Estimates, from a fitted model

As for SbBrO, its ML-estimated bandgap is 2.78 eV.
As for Cr$_{1.95}$Ga$_{0.05}$O$_{3}$, its ML-estimated bandgap is 3.01 eV.
As for K$_{2}$Zn$_{1.92}$Hg$_{0.08}$S$_{3}$, its ML-estimated bandgap is 3.08 eV.
As for La$_{3}$AsS$_{5}$Br$_{0.5}$Cl$_{1.5}$, its ML-estimated bandgap is 3.03 eV.
As for Ag$_{6}$SI$_{4}$, its ML-estimated bandgap is 1.41 eV.
As for ordered Cd$_{0.5}$Hg$_{1.5}$C$_{3}$N$_{3}$ClO$_{3}$, its ML-estimated bandgap is 4.40 eV.
As for Sn$_{0.9}$Si$_{0.1}$PbS$_{3}$, its ML-estimated bandgap is 1.44 eV.
As for Pr$_{6}$LuCr$_{4}$Fe$_{3}$O$_{21}$, its ML-estimated bandgap is 1.72 eV.
As for C2O2NCl, its ML-estimated bandgap is 2.96 eV.
As for Bi$_{0.85}$Ta$_{0.15}$Au$_{3}$O$_{6}$, its ML-estimated bandgap is 1.57 eV.
As for Mn$_{2.16}$O$_{4}$Zn$_{0.84}$, its ML-estimated bandgap is 1.88 eV.
As for Eu$_{0.01}$Gd$_{1.99}$SeO$_{2}$, its ML-estimated bandgap is 3.59 eV.